Estimates for ideal, clean interfaces

Calculations on tetragonal TiAlN₂(001) [rock salt (100)] covered by hexagonal Ru(101̄1) with estimated r2SCAN+rVV10 yield a work of separation of 3.8 J m⁻².
With estimated r2SCAN+rVV10, we obtain for tetragonal AcOBr(001) covered by cubic Fe₄N(100) (remark: this method failed a lab check: work of separation) a work of separation of 0.5 J m⁻².
With estimated r2SCAN+rVV10, we obtain for cubic YB₁₂(111) covered by hexagonal Co(0001) a work of separation of 5.5 J m⁻².
Calculations on stannite-type Cu₂CdGeTe₄(103) covered by cubic BaO(100) with estimated r2SCAN+rVV10 yield a work of separation of 0.4 J m⁻².